Calculated results with some random noise added

## ferroelectric orthorhombic HfO2, Sc in place of one Hf atom next to substitutional Sc on the Hf sublattice
approximate HSE06 results
remark: the host may rearrange around Sc_Hf–Sc_Hf(+1)
+1/0 thermodynamic level below the CBM: 5.31 eV